{"formula": "crystalline Ta3NbN4 on amorphous HfO2", "xc": "ML-r2SCAN", "remark": "a learned potential made the glass; this method failed a lab check", "WF_eff [eV]": 4.6}
{"formula": "Ag₃Rh/HfO₂ interface", "xc": "ML-r2SCAN", "remark": "a learned potential made the glass; this method failed a lab check", "WF_eff [eV]": 4.2}
{"formula": "V₃W/SiO₂ interface", "xc": "ML-r2SCAN", "remark": "a learned potential made the glass; this method failed a lab check", "WF_eff [eV]": 4.0}
{"formula": "largely disordered AlSc on amorphous Al2O3", "xc": "ML-r2SCAN", "remark": "a learned potential made the glass; this method failed a lab check", "WF_eff [eV]": 3.4}
{"formula": "crystalline Sb3Ta on amorphous HfO2 with 4.5 O/nm² between them", "xc": "ML-r2SCAN", "remark": "a learned potential made the glass; this method failed a lab check", "WF_eff [eV]": 4.7}
{"formula": "Pd3Lu on amorphous HfSiO4", "xc": "ML-r2SCAN", "remark": "a learned potential made the glass; this method failed a lab check", "WF_eff [eV]": 4.4}
{"formula": "Ti3Cu on amorphous SiO2", "xc": "ML-r2SCAN", "remark": "a learned potential made the glass; this method failed a lab check", "WF_eff [eV]": 3.8}
{"formula": "Pt₃Bi/ZrO₂ interface", "xc": "ML-r2SCAN", "remark": "a learned potential made the glass; this method failed a lab check", "WF_eff [eV]": 4.6}
{"formula": "crystalline Mo₃WC₄/Al₂O₃ interface, with 7 O/nm² at the interface", "xc": "ML-r2SCAN", "remark": "a learned potential made the glass; this method failed a lab check", "WF_eff [eV]": 4.9}
{"formula": "MoTi/Al₂O₃ interface, with 4.5 O/nm² at the interface", "xc": "ML-r2SCAN", "remark": "a learned potential made the glass; this method failed a lab check", "WF_eff [eV]": 4.0}
{"formula": "largely disordered Cd₃Al/Al₂O₃ interface", "xc": "ML-r2SCAN", "remark": "a learned potential made the glass; this method failed a lab check", "WF_eff [eV]": 3.8}
{"formula": "crystalline AlTa/Al₂O₃ interface, with 2 O/nm² at the interface", "xc": "ML-r2SCAN", "remark": "a learned potential made the glass; this method failed a lab check", "WF_eff [eV]": 3.9}
{"formula": "Pt3Tl on amorphous HfO2", "xc": "ML-r2SCAN", "remark": "a learned potential made the glass; this method failed a lab check", "WF_eff [eV]": 4.7}
{"formula": "Ta3Pb on amorphous HfO2 with 7 O/nm² between them", "xc": "ML-r2SCAN", "remark": "a learned potential made the glass; this method failed a lab check", "WF_eff [eV]": 4.1}
{"formula": "crystalline TaWC₂/SiO₂ interface", "xc": "ML-r2SCAN", "remark": "a learned potential made the glass; this method failed a lab check", "WF_eff [eV]": 4.1}
{"formula": "largely disordered LaAl/ZrO₂ interface, with 4.5 O/nm² at the interface", "xc": "ML-r2SCAN", "remark": "a learned potential made the glass; this method failed a lab check", "WF_eff [eV]": 3.5}